Machine-learning estimates, not calculations

Q: What does surrogate r2SCAN+rVV10 give for a cubic HfW2(100)/body-centered cubic Na(100) stack?
A: The work of separation is 1.63 J m-2.

Task: estimate the surrogate r2SCAN+rVV10 result for the CuZn(110)/Si-terminated Mo5Si3(110) (W5Si3 structure) interface (remark: this method has passed no lab check, and failed one on pairs that react).
Answer: work of separation 2.59 J m-2